* cubic sodium magnesium fluoride: ML-hybrid DFT (HSE06) electronic contribution to the dielectric constant 1.91
* Cl$_3$HLiO$_9$PTl in C2: ML-DFT (r2SCAN) r2SCAN high-frequency relative permittivity 2.86
* InLaOSe$_2$ in Pca2$_1$: ML-DFT (r2SCAN) electronic contribution to the dielectric constant 6.79
* Ca3Be6Ga4Sb2As8 in R-3m: ML-hybrid DFT (HSE06) electronic contribution to the dielectric constant 10.3
* RbKCuP in Pbcm: ML-hybrid DFT (HSE06) electronic contribution to the dielectric constant 5.29
* CaIn$_{16}$S$_{16}$Se$_7$ in Cmm2: ML-DFT (r2SCAN) r2SCAN high-frequency relative permittivity 5.34
* AlCuP$_4$Sn$_2$ in I-4: ML-hybrid DFT (HSE06) electronic contribution to the dielectric constant 10.3
* BeHgS$_2$ in Pna2$_1$: ML-r²SCAN and r²SCAN+rVV10 electronic contribution to the dielectric constant 6.49